According to ML-r2SCAN, bromine in aluminum at 800 K has a GB segregation free energy of -1.6 eV.
According to ML-r2SCAN, Hg solute in hcp Co at 850 K has a GB segregation free energy of -0.6 eV.
At the ML-r2SCAN level, oxygen in rhodium at 550 K shows a GB segregation free energy of -1.2 eV.
At the ML-r2SCAN level, Re in Cu at 700 K shows a GB segregation free energy of -0.3 eV.
According to ML-r2SCAN, strontium in rhodium at 550 K has a GB segregation free energy of -1.8 eV.
At the ML-r2SCAN level, scandium in palladium at 600 K shows a GB segregation free energy of -0.1 eV.
According to ML-r2SCAN, B in hcp Co at 600 K has a GB segregation free energy of -1.3 eV.
At the ML-r2SCAN level, osmium in molybdenum at 650 K shows a GB segregation free energy of -0.9 eV.
At the ML-r2SCAN level, Zn in Mo at 400 K shows a GB segregation free energy of -0.6 eV.
According to ML-r2SCAN, tin in molybdenum at 600 K has a GB segregation free energy of -0.9 eV.
At the ML-r2SCAN level, tellurium in molybdenum at 900 K shows a GB segregation free energy of -1.3 eV.
At the ML-r2SCAN level, arsenic in copper at 900 K shows a GB segregation free energy of -0.6 eV.
At the ML-r2SCAN level, tin in titanium at 450 K shows a GB segregation free energy of -0.2 eV.
At the ML-r2SCAN level, oxygen in iridium at 550 K shows a GB segregation free energy of -1.4 eV.
At the ML-r2SCAN level, lanthanum in cobalt at 900 K shows a GB segregation free energy of -2.0 eV.
According to ML-r2SCAN, barium in titanium at 900 K has a GB segregation free energy of -0.6 eV.